RaSr3O4 [Cmmm] / ML-r2SCAN / mean linear thermal expansion at 300 K 14 ppm/K
orthorhombic Sr$_{3}$Mg$_{8}$ZrZn$_{5}$Cu [Pmc2$_{1}$] / ML-r2SCAN, quasi-harmonic to first order / mean linear thermal expansion at 300 K by r2SCAN 18 10⁻⁶/K
rhombohedral Ba$_{3}$In$_{13}$Ag$_{4}$Pd$_{6}$Au$_{4}$ [R-3m] / ML-r2SCAN, quasi-harmonic to first order / mean linear thermal expansion at 300 K by r2SCAN 18 10⁻⁶/K
cubic MnFeGaSi [F-43m] / ML-r2SCAN / mean linear thermal expansion at 300 K 16 ppm/K
hexagonal In$_{2}$Bi$_{4}$Mo$_{3}$O$_{18}$ [P6$_{3}$/mcm] / ML-r2SCAN / mean linear thermal expansion at 300 K 9 ppm/K
cubic Mn [Im-3m] / ML-r2SCAN / mean linear thermal expansion at 300 K 17 ppm/K
tetragonal Zr$_{14}$Sc$_{7}$Ti$_{6}$SnN$_{24}$ [P4mm] / ML-r2SCAN / mean linear thermal expansion at 300 K 7 ppm/K
Y2MnMoO6 [P21/c] / ML-r2SCAN, quasi-harmonic to first order / mean linear thermal expansion at 300 K by r2SCAN 8 10⁻⁶/K